{"formula": "rhombohedral Rh2SrSb", "sg": "R-3m", "case": "paired Sb-on-Sr and Sr-on-Sb antisites, charge: 0", "xc": "ML-r²SCAN", "defect formation energy E_form of a closely spaced antisite pair [eV]": 3.10}